ML-r2SCAN meta-GGA predicts that Sc and Mo on each other's sites in Sc10MoN11 in C2/m (charge: 0) has an antisite pair formation energy (nearby sites) of -0.04 eV.
ML-r2SCAN meta-GGA predicts that a single C ↔ Mo site swap in CMo in No. 187 (charge: 0) has an antisite pair formation energy (nearby sites) of 14.21 eV.
ML-r2SCAN meta-GGA gives a single Au ↔ Cu site swap in AlAu2Cu4Pt6Si3 in No. 123 (charge: 0) an antisite pair formation energy (nearby sites) of 0.07 eV.
ML-r2SCAN meta-GGA predicts that a single In ↔ Cr site swap in Br2Cr9In6O38Sc2 in No. 14 (charge: 0) has an antisite pair formation energy (nearby sites) of 3.00 eV.
ML-r2SCAN meta-GGA predicts that La and Bi on each other's sites in LaBi7O12 in Pnnm (charge: 0) has an antisite pair formation energy (nearby sites) of 0.19 eV.
ML-r2SCAN meta-GGA predicts that a single Y ↔ Pd site swap in In7Pd2Y in No. 139 (charge: 0) has an antisite pair formation energy (nearby sites) of 2.16 eV.
ML-r2SCAN meta-GGA gives La and Cs on each other's sites in Cs2LaPuO6 in Fm-3m (charge: 0) an antisite pair formation energy (nearby sites) of 1.30 eV.
ML-r2SCAN meta-GGA predicts that a single Mo ↔ Zn site swap in C2MoZn in No. 186 (charge: 0) has an antisite pair formation energy (nearby sites) of 3.05 eV.
ML-r2SCAN meta-GGA predicts that a single In ↔ La site swap in In11La3 in No. 71 (charge: 0) has an antisite pair formation energy (nearby sites) of 1.52 eV.
ML-r2SCAN meta-GGA gives a single Ru ↔ Ti site swap in CRu3Ti in No. 221 (charge: 0) an antisite pair formation energy (nearby sites) of 3.33 eV.
ML-r2SCAN meta-GGA gives a single V ↔ Ir site swap in IrO6V2 in No. 65 (charge: 0) an antisite pair formation energy (nearby sites) of 0.14 eV.
ML-r2SCAN meta-GGA gives a single Li ↔ V site swap in Li5V in No. 123 (charge: 0) an antisite pair formation energy (nearby sites) of 0.50 eV.
ML-r2SCAN meta-GGA gives Ca and Pt on each other's sites in Ca2PtSnO6 in P21/c (charge: 0) an antisite pair formation energy (nearby sites) of 2.30 eV.
ML-r2SCAN+rVV10 gives a single Lu ↔ Se site swap in LuNb4Se8 in No. 194 (charge: 0) an antisite pair formation energy (nearby sites) of 6.68 eV.
ML-r2SCAN meta-GGA predicts that Al and Yb on each other's sites in Yb3ScAl11 in Cm (charge: 0) has an antisite pair formation energy (nearby sites) of 2.05 eV.
ML-r2SCAN meta-GGA predicts that a single Bi ↔ Ga site swap in BiErGa2O6 in No. 1 (charge: 0) has an antisite pair formation energy (nearby sites) of 1.79 eV.
ML-r2SCAN+U gives a single Ni ↔ Pd site swap in F6NiPd in No. 148 (charge: 0) an antisite pair formation energy (nearby sites) of 2.06 eV.
ML-r2SCAN meta-GGA gives B and Dy on each other's sites in Dy3BO6 in Cmc21 (charge: 0) an antisite pair formation energy (nearby sites) of 4.81 eV.
ML-r2SCAN meta-GGA predicts that a single Ir ↔ Br site swap in BrIrO3 in No. 62 (charge: 0) has an antisite pair formation energy (nearby sites) of 3.32 eV.
ML-r2SCAN meta-GGA predicts that a single Sc ↔ Co site swap in Co2MgSc2 in No. 127 (charge: 0) has an antisite pair formation energy (nearby sites) of 1.64 eV.
ML-r2SCAN meta-GGA gives a single Ti ↔ Hf site swap in HfMnN4Ti3 in No. 87 (charge: 0) an antisite pair formation energy (nearby sites) of -0.09 eV.
ML-r2SCAN+U predicts that Mn and Ba on each other's sites in Ba2Mn2O5 in Cmcm (charge: 0) has an antisite pair formation energy (nearby sites) of 4.50 eV.
ML-r2SCAN meta-GGA predicts that a single Mg ↔ Au site swap in AgAu3Mg2 in No. 123 (charge: 0) has an antisite pair formation energy (nearby sites) of 0.80 eV.
ML-r2SCAN meta-GGA gives a single Mn ↔ Ti site swap in BMn2Ti4 in No. 227 (charge: 0) an antisite pair formation energy (nearby sites) of 0.61 eV.